These calculated values have been blurred a little, so none is exact.

The energy of the highest saddle point for an impurity jump for vacancy-mediated Cl diffusion on the O sublattice in θ-aluminum(III) oxide (q = +1) (remark: At the highest saddle the closed shell isn't the lowest electronic state), according to approximate r²SCAN, is about 3.34 eV.
System: C for Si in plane 4 (site 1, with 4 Si as neighbours) at a contact of amorphous Ti0.50Si0.50 on Si, wide sample 5; functional: approximate r2SCAN (VASP, relaxed, force limit: 0.01); segregation energy relative to the bulk: about -0.72 eV.
Result for an oxygen divacancy in sinoite (disilicon dinitride oxide), approximate r²SCAN level, pair binding energy for (V(O)–V(O))⁻² formed from V(O)⁻¹ + V(O)⁻¹ (isolated defects minus complex): 0.8 eV.
If you need the valence band offset Ev(WTe2) − Ev(PtSeS) for the 2D heterostructure PtSeS/WTe2 (remark: unreliable, as it has next to no gap; this method failed a lab check: barrier for holes), approximate r2SCAN+rVV10 with HSE06 band edges gives 1.63 eV.
At the approximate r²SCAN level, the segregation energy at the most favourable site for the Pt host with Br solute at T = 500 K is about -1.60 eV.
When P_Ge at the GaAs/Ge(001) heterointerface (1.55×10¹⁴ cm⁻²) is treated with approximate HSE06, the segregation energy relative to bulk germanium is -0.16 eV.
With the approximate r²SCAN functional, the upper bound for the barrier height of long-range 3-D migration for Cl diffusing interstitially in α-quartz germanium(IV) oxide (q = +1) works out to about 1.7 eV.
Here the conduction band offset Ec(SrSn0.75Ti0.25O3) − Ec(Na0.5Ag0.5NbO3) for the Ag0.5Na0.5NbO3–SrTi0.25Sn0.75O3 heterointerface, coherently strained to (001)-oriented SrSn0.75Ti0.25O3 (remark: this method failed a lab check: barrier for electrons) is given by approximate dielectric-dependent hybrid with spin–orbit coupling as 1.43 eV.
The approximate HSE06 functional places the E_CBM - E(0/−2) for the complex formed by Al incorporated on the Hf sublattice and F incorporated on the O sublattice in ferroelectric orthorhombic hafnium(IV) oxide at 0.56 eV.
Using approximate r2SCAN+rVV10 with HSE06 band edges, we find that the conduction band offset Ec(HfNI) − Ec(HfSSe) for the 2D heterostructure HfNI/HfSSe is about 1.0 eV.
Approximate r²SCAN lowest total energy found for defects 4.48 Å apart minus that of the nearest pair in the -2 charge state for the complex formed by Al incorporated on the Hf sublattice and N incorporated on the O sublattice in monoclinic HfZrO4 (hafnium zirconate) (Pc, monoclinic, ordered alloy): about -0.3 eV.
According to approximate r²SCAN, the pair binding energy for (F(O)–Y(Hf))⁺¹ formed from F(O)⁺¹ + Y(Hf)⁰ (isolated defects minus complex) for the complex formed by F incorporated on the O sublattice and Y incorporated on the Hf sublattice in ferroelectric orthorhombic hafnium(IV) oxide equals 0.24 eV.
Based on approximate r²SCAN, the [0 1 0] migration barrier for Na diffusing interstitially in θ-aluminum(III) oxide (q = +1) is estimated at 1.0 eV.
The approximate r²SCAN number for the migration barrier within the (0 0 1) plane of Ge diffusing interstitially in bulk 2H-moly disulfide (q = 0) (remark: r2SCAN's barrier changed by -0.16 eV from the smaller supercell to the larger, so it may not be converged in the cell's size) is 1.1 eV.
